Estimates, from a fitted model

Columns: ML-estimated formation enthalpy [eV/atom]; ML-estimated mean atomic volume [Å³]; ML-estimated Debye temperature Θ_D [K]; ML-estimated total thermal conductivity [W/(m K)]
OSb: -1.20, 18.10, 250, 3.5
CdAg₃Hg₆Br₃O₁₆: -0.36, 16.40, 180, 0.68
OsAs₃: -0.33, 18.11, 370, 11
Tl₂Mo₃O₁₂: -1.59, 15.05, 240, 1.8
Nb₀.₀₇Mo₀.₉₃O₂.₉₄₁: -1.99, 13.98, 390, 4.2
RuCd: 0.20, 16.75, 290, 33
Fe₀.₆Sb₁.₄O₄: -1.61, 11.40, 520, 13
ClCF3 (P212121): -1.41, 16.96, 170, 1.7
cubic Rb₂Cd₂Se₃O₁₂ (P2₁3, No. 198): -1.27, 16.08, 260, 1.5
MnP₁₀: -0.17, 18.15, 440, 6.2
YBrO: -3.31, 20.2, 260, 3.9
Li₅Sn₃: -0.37, 19.25, 280, 19
hexagonal HBr₃ (P-6m2, No. 187): -0.13, 27.1, 120, 0.9
LaNb₃Fe₄Co₆: -0.17, 14.01, 340, 12
CaP₂: -0.87, 20.9, 400, 2.9
K₂CoO₂: -1.44, 19.37, 270, 2.1
NdIn₂ClO₄: -2.42, 15.56, 340, 3.4
SnTi₃O₈: -2.92, 10.76, 690, 7.2
Na₄Al₂WO₈: -2.58, 12.46, 440, 2.1
CdPt: -0.38, 16.60, 230, 160
PrFe: 0.01, 22.8, 190, 6.0
Li₄Tm₃PrS₈: -2.07, 20.5, 310, 2.0
LiAlRh₄O₈: -1.52, 10.53, 440, 7.3
GaFeF6: -2.77, 12.21, 430, 5.0
In₄CoGe₇: -0.06, 20.6, 250, 17
Ni₃Te₄: -0.25, 20.5, 240, 19
SmS₃: -1.57, 21.4, 270, 2.5
Zn₂Sn₃S₈: -0.65, 22.1, 260, 1.5
FGa₃: -0.89, 17.06, 270, 25
LaCo2: -0.10, 16.89, 210, 11
MgScBe2As3: -0.70, 17.59, 410, 5.2
Ag2Sb3Cl11: -0.87, 26.7, 150, 0.36